According to ML-r2SCAN+rVV10, 1L-GeS/Al (111) has a work per unit area to rigidly separate the interface of 0.58 J/m2.
According to ML-r2SCAN+rVV10, 1L-PtS2/NiTe2 has a work per unit area to rigidly separate the interface of 0.30 J/m2.
At the ML-r2SCAN+rVV10 level, 1L-WS2/Ag (111) shows a work per unit area to rigidly separate the interface of 0.63 J/m2.
According to ML-r2SCAN+rVV10, monolayer α-In2Se3 (tetrahedral In down) on Cd(0001) has a work per unit area to rigidly separate the interface of 0.36 J/m2.
According to ML-r2SCAN+rVV10, 1L-MoSSe (S side down)/Tl (0001) has a work per unit area to rigidly separate the interface of 0.53 J/m2.
According to ML-r2SCAN+rVV10, 1L-BiOBr/Cu (100) has a work per unit area to rigidly separate the interface of 0.50 J/m2.
At the ML-r2SCAN+rVV10 level, 1L-α-In2Se3 (tetrahedral In down)/TiS2 shows a work per unit area to rigidly separate the interface of 0.24 J/m2.
At the ML-r2SCAN+rVV10 level, 1L-WSi2N4/Os (0001) shows a work per unit area to rigidly separate the interface of 0.45 J/m2.
At the ML-r2SCAN+rVV10 level, 1L-PdSe2/IrO2 (110) shows a work per unit area to rigidly separate the interface of 1.06 J/m2.
At the ML-r2SCAN+rVV10 level, monolayer phosphorene on Sb(01-12) shows a work per unit area to rigidly separate the interface of 0.40 J/m2.
According to ML-r2SCAN+rVV10, 1L-GeSe/Sn (101) has a work per unit area to rigidly separate the interface of 0.51 J/m2.
At the ML-r2SCAN+rVV10 level, monolayer WS2 on Zr(10-10) shows a work per unit area to rigidly separate the interface of 2.11 J/m2.
According to ML-r2SCAN+rVV10, 1L-GaTe/Cd (0001) has a work per unit area to rigidly separate the interface of 0.35 J/m2.
At the ML-r2SCAN+rVV10 level, 1L-PbI2/Zn (10-10) shows a work per unit area to rigidly separate the interface of 0.25 J/m2.
According to ML-r2SCAN+rVV10, monolayer ZrS2 on Re(10-10) has a work per unit area to rigidly separate the interface of 2.69 J/m2.
According to ML-r2SCAN+rVV10, 1L-ZrS3/Nb (110) has a work per unit area to rigidly separate the interface of 5.96 J/m2.
At the ML-r2SCAN+rVV10 level, monolayer arsenene on NiSi2(110) shows a work per unit area to rigidly separate the interface of 0.63 J/m2.
At the ML-r2SCAN+rVV10 level, 1L-α-In2Se3 (tetrahedral In down)/Zn (0001) shows a work per unit area to rigidly separate the interface of 0.33 J/m2.
At the ML-r2SCAN+rVV10 level, 1L-SnS2/Pt (110) shows a work per unit area to rigidly separate the interface of 2.15 J/m2.
According to ML-r2SCAN+rVV10, 1L-SnSe/Ag (100) has a work per unit area to rigidly separate the interface of 0.89 J/m2.
At the ML-r2SCAN+rVV10 level, 1L-α-In2Se3 (octahedral In down)/Td-MoTe2 shows a work per unit area to rigidly separate the interface of 0.27 J/m2.
At the ML-r2SCAN+rVV10 level, 1L-MoS2/IrTe2 shows a work per unit area to rigidly separate the interface of 0.30 J/m2.
According to ML-r2SCAN+rVV10, 1L-WSSe (S side down)/TaN (100) has a work per unit area to rigidly separate the interface of 1.47 J/m2.
At the ML-r2SCAN+rVV10 level, 1L-WSi2N4/Ru (0001) shows a work per unit area to rigidly separate the interface of 0.50 J/m2.